Surrogate-model predictions

| compound | symmetry | case | method | remark | result |
|---|---|---|---|---|---|
| AlN | - | Nb at the Al position adjacent to S at the N position | ML-DFT-HSE06 | shallow levels aren't counted | charge-state transition level (+1/0) referenced to the VBM 4.63 eV |
| Rh | - | V_Rh-mediated S_Rh diffusion | estimated DFT-r2SCAN | - | migration barrier 1.22 eV |
| InP | - | Sn at the In position adjacent to Ti at the In position | surrogate DFT-HSE06 | - | pair binding energy (neutral defects, energy released on pairing) -0.01 eV |
| CdTe | - | vanadium diffusing interstitially, neutral | ML-DFT-r2SCAN | - | migration barrier 0.79 eV |
| 3C-SiC | F-43m, cubic | B at the C position adjacent to Te at the C position | ML-DFT-HSE06 | - | pair binding energy ((B_C–Te_C)⁺¹ formed from B_C⁻¹ + Te_C⁺², energy released on pairing) 1.06 eV |
| 2H-WSe2 | P63/mmc | Ga on W's site next to Zr on W's site | ML-predicted DFT-HSE06 | shallow levels aren't counted | charge-state transition level (0/-1) referenced to the VBM 0.09 eV |
| rutile GeO2 | P4_2/mnm, tetragonal | Li at the Ge position adjacent to Si at the Ge position | surrogate DFT-HSE06 | - | pair binding energy (neutral defects, energy released on pairing) 0.44 eV |
| Si | - | V_Si-mediated In_Si diffusion, +1 charge state | ML-estimated DFT-r2SCAN | - | migration barrier 1.72 eV |
| ZnO | - | C interstitial adjacent to the H interstitial | ML-estimated DFT-HSE06 | shallow levels aren't counted | charge-state transition level (+3/+2) referenced to the VBM 0.49 eV |
| polar orthorhombic HfO2 | Pca2_1, orthorhombic | Fe diffusing interstitially, neutral | ML-estimated DFT-r2SCAN | - | migration barrier 1.51 eV |
| cubic diamond (C) | - | substitutional F atom adjacent to the Co interstitial | ML-predicted DFT-HSE06 | - | pair binding energy (neutral defects, energy released on pairing) 5.1 eV |
| GaN | - | N-site vacancy adjacent to the K interstitial | ML-estimated DFT-HSE06 | - | pair binding energy (Fermi energy at mid-gap, energy released on pairing) -0.05 eV |
| h-BN | P63/mmc | Se on N's site next to Y on B's site | surrogate DFT-HSE06 | shallow levels aren't counted | charge-state transition level (0/-1) referenced to the VBM 5 eV |
| fluorite CaF2 | - | W at the Ca position adjacent to the Li interstitial | estimated DFT-HSE06 | shallow levels aren't counted | charge-state transition level (+1/0) referenced to the VBM 7.45 eV |
| MgO | - | Hf at the Mg position adjacent to Sc at the Mg position | ML-estimated DFT-HSE06 | - | pair binding energy (neutral defects, energy released on pairing) 0.6 eV |
| ZnTe | - | Ta diffusing interstitially, +3 charge state | estimated DFT-r2SCAN | - | migration barrier 1.45 eV |
| beta-Ga2O3 | - | P at the O position adjacent to the Cu interstitial | estimated DFT-HSE06 | - | pair binding energy ((P_O–Cu_i)⁺¹ formed from P_O⁰ + Cu_i⁺¹, energy released on pairing) 0.74 eV |
| monoclinic ZrO2 | P21/c | Hf on Zr's site next to interstitial vanadium (V, which isn't a vacancy) | ML-DFT-HSE06 | - | pair binding energy ((Hf_Zr–vanadium_i)⁺² formed from Hf_Zr⁰ + vanadium_i⁺², energy released on pairing) 0.02 eV |
| GaAs | F-43m | Br migration by the vacancy mechanism, zinc-blende, on As's site, paired with a vacancy of As, charge +3 | estimated DFT-r2SCAN | - | migration barrier 2.41 eV |
| quartz (SiO2) | P3_221, trigonal | As at the O position adjacent to the Na interstitial | ML-predicted DFT-HSE06 | - | pair binding energy (Fermi energy at the conduction band edge, energy released on pairing) 0.61 eV |
| hexagonal La2O3 | - | As at the La position adjacent to the Ni interstitial | ML-estimated DFT-HSE06 | - | pair binding energy (neutral defects, energy released on pairing) 1.09 eV |
| Ge | - | Br diffusing interstitially, -1 charge state | ML-predicted DFT-r2SCAN | - | migration barrier 1.12 eV |
| rutile SnO2 | P42/mnm | C on O's site next to La on Sn's site | surrogate DFT-HSE06 | - | pair binding energy ((C_O–La_Sn)⁺¹ formed from C_O⁺² + La_Sn⁻¹, energy released on pairing) 1.34 eV |
| zinc-blende SiGe | F-43m | P on Ge's site next to interstitial Cr, an ordered alloy | ML-DFT-HSE06 | shallow levels aren't counted | charge-state transition level (+1/0) referenced to the VBM 0.95 eV |